# ML estimates for possibly hypothetical materials (not calculations)

barium yttrium fluoride BaY₃F₁₁ (Pmma) | ML-DFT (r2SCAN) (remark: without LO-TO splitting) | highest zone-center phonon frequency: 484 cm-1
Sc₂Pt/AlSb(001) metal-semiconductor junction | ML-DFT (r2SCAN) | interface energy: 0.13 J/m²
Ba(110)/SnO₂(101) | ML-r2SCAN+rVV10 (remark: this method failed a lab check) | work of separation: 2.94 J/m²
SbAsSeS₂ (P2₁), Br-for-S substitution | ML-hybrid DFT (HSE06) (remark: further charges may be stable) | transition level above valence band (+1/0): 1.30 eV
LiNiAl2 (Fm-3m) | ML-DFT (r2SCAN) (remark: without LO-TO splitting) | highest zone-center phonon frequency: 453 cm-1
HfSi on InGaP2(110) | ML-DFT (r2SCAN) | interface energy: 0.69 J/m²
cesium chloroplatinate (Fm3̄m), at 300 K | ML-r2SCAN+rVV10 | isotopically pure lattice thermal conductivity: 1.04 W/(m K)
niobium magnesium carbide Nb₂Mg₂C (P3̄m1), (0001) surface plane | ML-DFT (r2SCAN) | adsorption energy of H by r2SCAN: -0.29 eV
Ca₁₀Sn₃Ge₂As₆P₄ (P2₁/c), (001) surface plane, from the bulk band edges | ML-r2SCAN+rVV10 | ionization energy: 3.97 eV
NbSi₄N₇ (F4̄3m), (110) surface plane | ML-DFT (r2SCAN) | ionization energy: 6.07 eV
CaRh2Se4 (Fd-3m), Se vacancy | ML-hybrid DFT (HSE06) (remark: further charges may be stable) | transition level above valence band (+1/0): 0.66 eV
Sc10Bi3Te3 (P-62m), neutral Sc vacancy, Sc-rich | ML-DFT (r2SCAN) | formation energy: 0.29 eV
tin (Fd3̄m) | ML-r2SCAN, quasi-harmonic to first order | mean linear thermal expansion at 300 K by r2SCAN: 6.0 10⁻⁶/K
Fr4Sc4NbP7S28 (P1) | ML-HSEsol | formation energy: -1.02 eV/atom
I-copper tungsten selenide, at 300 K | ML-DFT (r2SCAN) | isotopically pure lattice thermal conductivity: 4.5 W/(m K)
cesium titanium sulfide Cs₂Ti₂S₉ (R3) | ML-r2SCAN+rVV10 | mean lattice thermal conductivity with one isotope of each element at 300 K by the Boltzmann equation in r2SCAN: 0.87 W/(m K)